ML estimates (not simulated directly)

Calculations on a neutral F vacancy (V_F) in Sr₂Cu₅F₁₄ (space group C2/c) (F-rich limit) with ML-DFT-r2SCAN yield a defect formation energy of 3.44 eV.